Ta(110) in contact with YTaO4(−111)
functional: ML-r2SCAN+rVV10 with HSE06 band edges
n-type Schottky barrier: 1.53 eV